{"compound": "Ir4RhV5", "space_group": "R-3m, no. 166", "method": "ML-DFT (r2SCAN)", "B [GPa]": 275}
{"compound": "BiAl3Te3", "space_group": "R-3m", "method": "ML-r2SCAN+rVV10", "B [GPa]": 25}
{"compound": "Bi2LaO4F", "space_group": "P4/mmm, no. 123", "method": "ML-DFT (r2SCAN)", "B [GPa]": 75}
{"compound": "Rh10Ag7AlLa18", "space_group": "Imm2, no. 44", "method": "ML-DFT (r2SCAN)", "B [GPa]": 57}
{"compound": "PuYBa5Sb2Te5", "space_group": "P-1, no. 2", "method": "ML-r2SCAN+rVV10", "B [GPa]": 36}
{"compound": "CuNiAs2", "space_group": "P-3m1, no. 164", "method": "ML-DFT (r2SCAN)", "B [GPa]": 121}
{"compound": "Pd4Cr2Sb", "space_group": "C2/m, no. 12", "method": "ML-DFT (r2SCAN)", "B [GPa]": 141}
{"compound": "Sn3TeSe2", "space_group": "C222_1, no. 20", "method": "ML-r2SCAN+rVV10", "B [GPa]": 29}